Cu4MnSi2O7 [C2] was studied in ML-r²SCAN shifted to the HSE06 gap, where its onset of direct absorption at 10 per μm equals 3.49 eV.